Predictions of a model fitted to DFT

ML-r²SCAN run on YBO3 (yttrium borate) [C2/c, #15] finished: ionic part of the relative permittivity = 7.9
ML-r²SCAN run on Li2In2SiO6 [Cc, #9] finished: ionic part of the relative permittivity = 6.3
ML-r²SCAN run on SrTi(BO3)2 [R-3, #148] finished: ionic part of the relative permittivity = 10.7
ML-r2SCAN and r2SCAN+rVV10 run on SeTe [P2_12_12_1, #19] finished: ionic part of the relative permittivity = 2.30
ML-r2SCAN+rVV10 and HSE06 run on K2MnP2S6 [P21/c] finished: ionic part of the relative permittivity = 4.46
ML-r2SCAN+U and HSE06 run on SrMnUO6 [P312, #149] finished: ionic part of the relative permittivity = 10.2
ML-r2SCAN and r2SCAN+rVV10 run on N2TeS2 [C2/m, #12] finished: ionic part of the relative permittivity = 54
ML-r²SCAN run on Ba2SnOF6 [Cc] finished: ionic part of the relative permittivity = 7.5
ML-r²SCAN run on ordered CuIn0.5Al0.5SeS [P1, #1] finished: ionic part of the relative permittivity = 2.60
ML-r²SCAN run on Ra3Sc2O5Se [P2, #3] finished: ionic part of the relative permittivity = 17.2
ML-r2SCAN and r2SCAN+rVV10 run on Mg4TeSe2O [I-42m, #121] finished: ionic part of the relative permittivity = 3.41
ML-r2SCAN+U and HSE06 run on CoGe(GaSe3)2 [R-3, #148] finished: ionic part of the relative permittivity = 3.90